{"formula": "Cd5In2Te8", "sg": "I-4m2", "xc": "ML-r2SCAN+rVV10", "valence-band hole effective mass [mₑ]": 0.6}
{"formula": "Co2Pt3O8", "sg": "P4332, #212", "xc": "ML-r2SCAN+U", "valence-band hole effective mass [mₑ]": 8}
{"formula": "MnTe4H4O4·4H2O", "sg": "P-1, #2", "xc": "ML-r2SCAN+U+rVV10", "valence-band hole effective mass [mₑ]": 5}
{"formula": "Zn4Ge2O7(O3)", "sg": "Imm2, #44", "xc": "ML-r2SCAN", "valence-band hole effective mass [mₑ]": 4}
{"formula": "Rb3Ce2AcS6", "sg": "C2/m, #12", "xc": "ML-r2SCAN", "valence-band hole effective mass [mₑ]": 48}
{"formula": "Cs2VI2Br4", "sg": "I4/mmm, #139", "xc": "ML-r2SCAN+U+rVV10", "valence-band hole effective mass [mₑ]": 1.4}
{"formula": "CsTiF5", "sg": "P-3m1, #164", "xc": "ML-r2SCAN", "valence-band hole effective mass [mₑ]": 15}
{"formula": "Al4SiGe3Te2O20", "sg": "Pc, #7", "xc": "ML-r2SCAN, averaged at 300 K, over all directions", "average effective mass of holes [mₑ]": 2.8}
{"formula": "Ag3SF", "sg": "C2/m, #12", "xc": "ML-r2SCAN", "valence-band hole effective mass [mₑ]": 0.7}
{"formula": "TlLiZnO2", "sg": "P4/nnc, #126", "xc": "ML-r2SCAN", "valence-band hole effective mass [mₑ]": 1.2}
{"formula": "Si3Zn2HfO9", "sg": "C2, #5", "xc": "ML-r2SCAN+U", "valence-band hole effective mass [mₑ]": 3.0}
{"formula": "C22H22Y4IrO4", "sg": "P21/c, #14", "xc": "ML-r2SCAN+rVV10", "valence-band hole effective mass [mₑ]": 8}
{"formula": "CaTi2O(CrO4)2", "sg": "Pnma", "xc": "ML-r2SCAN+U", "valence-band hole effective mass [mₑ]": 5}
{"formula": "P14H12CoCl2O6", "sg": "P21/c, #14", "xc": "ML-r2SCAN+rVV10", "valence-band hole effective mass [mₑ]": 9}
{"formula": "NaLuGeO4", "sg": "Cmc21, #36", "xc": "ML-r2SCAN+rVV10, averaged at 300 K", "average effective mass of holes [mₑ]": 4}
{"formula": "C6H11NO3S", "sg": "C2", "xc": "ML-r2SCAN+rVV10", "valence-band hole effective mass [mₑ]": 7}
{"formula": "Ta2Nb6Sn3HgO27", "sg": "Pbcn, #60", "xc": "ML-r2SCAN+rVV10", "valence-band hole effective mass [mₑ]": 6}
{"formula": "K4CaScTlCl10", "sg": "P-1, #2", "xc": "ML-r2SCAN+rVV10", "valence-band hole effective mass [mₑ]": 3.1}
{"formula": "Na2S2O5", "sg": "Cm, #8", "xc": "ML-r2SCAN+rVV10", "valence-band hole effective mass [mₑ]": 5}
{"formula": "Sr3DyTl2HI10", "sg": "R3, #146", "xc": "ML-r2SCAN+rVV10", "valence-band hole effective mass [mₑ]": 2.7}
{"formula": "Na3GaSe3", "sg": "P21/c, #14", "xc": "ML-r2SCAN+rVV10", "valence-band hole effective mass [mₑ]": 2.0}
{"formula": "BeGe4Te5", "sg": "I-4m2, #119", "xc": "ML-r2SCAN+rVV10", "valence-band hole effective mass [mₑ]": 0.17}
{"formula": "Cd3In2Te6", "sg": "C2, #5", "xc": "ML-r2SCAN+rVV10", "valence-band hole effective mass [mₑ]": 0.6}
{"formula": "Cs6BaF8", "sg": "Fm-3m, #225", "xc": "ML-r2SCAN", "valence-band hole effective mass [mₑ]": 3}